Estimated by a model fitted to DFT

formula, functional, remark, interfacial work of separation [J/m^2]
Cu(100)/ZnF2(110) interface, estimated r2SCAN+rVV10, this method failed a lab check: work of separation, 0.79
Co2MnSi(111)/ScTe(10-10) interface, estimated r2SCAN+rVV10, -, 2.03
CsGeI3(11-20)/RbErO2(0001) interface, estimated r2SCAN+rVV10, -, 0.23
Pm-3m YbPd(111) on Fm-3m CaO(100), estimated r2SCAN+rVV10, this method failed a lab check: work of separation, 1.04
Ag(001) on LiNbO3(11−20) (lithium niobate structure), estimated r2SCAN+rVV10, this method failed a lab check: a work of adhesion's change between two substrates, 0.7
Hf(0001)/RbO(011) interface, estimated r2SCAN+rVV10, this method failed a lab check: work of separation, 0.5
Cmcm CaAg(010) on P3221 SiO2(10-10), estimated r2SCAN+rVV10, this method failed a lab check: work of separation, 2.83
K2PtS2(011)/LiI(100) interface, estimated r2SCAN+rVV10, -, 0.25
IrGe4(10-10)/K2O(111) interface, estimated r2SCAN+rVV10, this method failed a lab check: work of separation, 0.73
CaAg(010)/Co2AlSi2(0001) interface, estimated r2SCAN+rVV10, -, 1.95
Tl(0001)/MnP-type PdSi(011), estimated r2SCAN+rVV10, "this method has passed no lab check, and failed one on pairs that react", 1.4
VH2(111)/HoAs(100) interface, estimated r2SCAN+rVV10, -, 1.29
MgAg(110)/LaLuO3(100) interface, estimated r2SCAN+rVV10, this method failed a lab check: work of separation, 1.38
NiAs(10-10)/NbAs(001) interface, estimated r2SCAN+rVV10, -, 3.17
Mg2Sn(110)/Y2Ge2O7(001) interface, estimated r2SCAN+rVV10, -, 1.06
Al(001)/rock salt-type VN(110), estimated r2SCAN+rVV10, "this method has passed no lab check, and failed one on pairs that react", 2.7